Estimates for ideal, clean interfaces

formula, functional, remark, ideal work of separation (W_sep) [J/m^2]
film of Zr5Al3C(10-11) on RbSmSe2(10-14), ML-estimated r2SCAN+rVV10, this method failed a lab check: work of separation, 1.48
P21/c Ag2SiS3(10-1) on Cmcm InBr(110), ML-estimated r2SCAN+rVV10, -, 0.34
film of ZnIn2Se4(100) on BaHfN2(001), ML-estimated r2SCAN+rVV10, -, 0.51
film of GaP(111)B on YCuS2(001), ML-estimated r2SCAN+rVV10, -, 0.71
film of Ir4Si5(001) on B6P(0001), ML-estimated r2SCAN+rVV10, this method failed a lab check: work of separation, 3.74
film of ZrRu(110) on SrSnO3(001), ML-estimated r2SCAN+rVV10, this method failed a lab check: work of separation, 3.65
film of ZrTe2(0001) on rhombohedral GeTe(11-20), ML-estimated r2SCAN+rVV10, this method failed a lab check: work of separation, 0.32
film of Li3PO4(110) on CaCO3(10-11), ML-estimated r2SCAN+rVV10, -, 0.88
film of Pd4Se(100) on hexagonal Co(0001), ML-estimated r2SCAN+rVV10, -, 3.4
film of Dy(0001) on 4H SiC(10-10), ML-estimated r2SCAN+rVV10, this method failed a lab check: work of separation, 3.85
film of VNi3(001) on Co2FeSi(100), ML-estimated r2SCAN+rVV10, -, 5.23
film of Ni2Si(100) on WN(0001), ML-estimated r2SCAN+rVV10, -, 4.9